Machine-learning estimates, not calculations

formula & space group & system & theory & remark & result \\
\hline
α-Al₂O₃ & - & Cl–Te defect pair (Clᵢ–Te_O) & surrogate HSE06 hybrid DFT & shallow levels aren't counted & (5+/4+) charge transition level above the VBM 0.19 eV \\
monoclinic HfO₂ & P2₁/c & S–Mo defect pair (SO–MoHf) & ML-estimated HSE06 hybrid DFT & shallow levels aren't counted & (0/1-) charge transition level above the VBM 4.29 eV \\